Estimated by a model fitted to DFT

In(110) [I4/mmm] deposited on Zr₂Si(001) [I4/mcm] by surrogate r2SCAN+rVV10 => work of separation 2.63 J/m²
Sb₂Te(0001) [P-3m1] deposited on RuAl(111) [Pm-3m] by surrogate r2SCAN+rVV10 => work of separation 3.42 J/m²